compound, symmetry, functional, shear modulus [GPa]
TiSr8, R-3, ML-r²SCAN, 7.2
AgGaSeS, I212121, ML-r²SCAN, 18.1
Sr3Bi2O5Br2, I4/mmm, ML-r²SCAN, 24.5
Ta3SiN, Cmcm, ML-r2SCAN+rVV10, 127